These calculated values have been blurred a little, so none is exact

ferroelectric orthorhombic HfO2, Zr_Hf-V_O complex / approximate HSE06 / stabilization energy of the pair in Zr_Hf(0) + v_O(+2) → Zr_Hf–v_O(+2) -0.31 eV